Machine-learning estimates, not calculations

ML-predicted r²SCAN+rVV10 gives the TaSi2(0001) [P6422]/LaZn5(0001) [P6/mmm] interface an ideal work of separation of 3 J/m².
ML-predicted r²SCAN+rVV10 gives the Ti6O(0001) [P-31c]/Li(110) [Im-3m] interface an ideal work of separation of 2 J/m².